Estimated by a model fitted to DFT

We ran estimated r2SCAN+rVV10 on hexagonal Y5Ge3(0001) deposited on rhombohedral Sb2Te3(0001) (remark: this method failed a lab check: work of separation) and found that its work of interfacial separation is 2.2 J/m2.
We ran estimated r2SCAN+rVV10 on Cmcm BaPd(010) on I-42d ZnSnSb2(110) (remark: this method failed a lab check: work of separation) and found that its work of interfacial separation is 1.13 J/m2.
When CsCl-type TbZn(100) deposited on tetragonal SnO2(100) is calculated with estimated r2SCAN+rVV10 (remark: this method failed a lab check: work of separation), the work of interfacial separation is 4.74 J/m2.
We ran estimated r2SCAN+rVV10 on tetragonal TaAs(101) deposited on zircon-type GdVO4(100) (remark: this method failed a lab check: work of separation) and found that its work of interfacial separation is 1.36 J/m2.
When Pm-3m ZrRu(110) on Pm-3m SrTl(110) is calculated with estimated r2SCAN+rVV10, the work of interfacial separation is 2.16 J/m2.
We ran estimated r2SCAN+rVV10 on orthorhombic SiSe2(100) deposited on tetragonal AgGaS2(103) and found that its work of interfacial separation is 0.24 J/m2.
When hexagonal Pm(0001) deposited on bcc Nb(100) is calculated with estimated r2SCAN+rVV10, the work of interfacial separation is 2.95 J/m2.
When Sr(111) in contact with β-YF3-structured YF3(001) is calculated with estimated r2SCAN+rVV10 (remark: this method failed a lab check: a work of adhesion's change between two substrates), the work of separation (WoS) is 0.89 J/m2.
When CsCl-type HoHg(111) deposited on rhombohedral CaCO3(0001) is calculated with estimated r2SCAN+rVV10 (remark: this method failed a lab check: work of separation), the work of interfacial separation is 1.48 J/m2.
When NiAs-type RhTe(10-10) deposited on zircon-type NbBO4(100) is calculated with estimated r2SCAN+rVV10 (remark: this method failed a lab check: work of separation), the work of interfacial separation is 0.43 J/m2.
When B2 PrMg(100) deposited on rhombohedral NaInS2(10-14) is calculated with estimated r2SCAN+rVV10 (remark: this method failed a lab check: work of separation), the work of interfacial separation is 1.87 J/m2.
We ran estimated r2SCAN+rVV10 on pyrochlore Gd2Ti2O7(110) deposited on cubic CuBr(110) and found that its work of interfacial separation is 0.46 J/m2.
We ran estimated r2SCAN+rVV10 on hexagonal LaCu2(10-10) deposited on tetragonal CoSn2(101) and found that its work of interfacial separation is 2.25 J/m2.
When β′-NbRu(110) deposited on hexagonal AuSn(10-10) is calculated with estimated r2SCAN+rVV10, the work of interfacial separation is 2.77 J/m2.
We ran estimated r2SCAN+rVV10 on cubic LaRh2(110) deposited on tetragonal Ti2N(110) and found that its work of interfacial separation is 4.23 J/m2.
When trigonal BeF2(10-10) deposited on tetragonal HfO2(100) is calculated with estimated r2SCAN+rVV10, the work of interfacial separation is 1.54 J/m2.